Calculated results with some random noise added

approximate HSE06 hybrid DFT predicts that the scandium-yttrium pair (Sc$_\text{Hf}$–Y$_\text{Hf}$) in m-HfO$_2$ (remark: the host may rearrange around Sc_Hf–Y_Hf(+1); the host may rearrange around Sc_Hf(+1)) has a binding energy (positive if they attract) (Sc_Hf(+1) + Y_Hf(0) → Sc_Hf–Y_Hf(+1)) of 1.52 eV.